| Crystal | Space group | System | Theory | Remark | Result |
|---|---|---|---|---|---|
| SrTiRe₆W₁₂ intermetallic | R3̄ | - | ML-DFT-r2SCAN | - | G-modulus 101 GPa |
| Er₂SiO₄Se | Pbcm | - | ML-DFT-HSE06 | - | high-frequency dielectric constant ε_∞ 4.55 |
| ordered In₀.₅Al₀.₅P | P4₁2₁2 | substitutional carbon impurity at the phosphorus site | ML-r²SCAN+rVV10 with HSE06 band edges | further charges may be stable | (0/−1) charge transition level above the VBM 0.11 eV |
| glassy Zr₀.₇₈Al₀.₁₁Si₀.₁₁O₁.₉₄₅ | - | - | ML-r²SCAN+rVV10 | a learned potential made the glass | dens. 4.97 g/cm3 |
| Co2Au | Pnma | (210) surface | ML-DFT-r2SCAN | - | work function Φ 4.80 eV |
| Cs4RbReO6 | C2/m | (021) surface | ML-DFT-r2SCAN | - | surface energy σ 0.29 J m-2 |
| Ag6NiBr12 | R-3 | - | ML-r²SCAN+U+rVV10 | - | plasma frequency 1.17 eV |
| Zn₀.₁₂₅Mg₀.₈₇₅S₀.₇₅Te₀.₂₅–InₓAl₁₋ₓP (x = 0.5625) heterointerface, (001) orientation, at the in-plane lattice constant of InP | - | - | ML-HSE06 + spin-orbit coupling | this method failed a lab check | VBO (first layer − the second layer) -0.65 eV |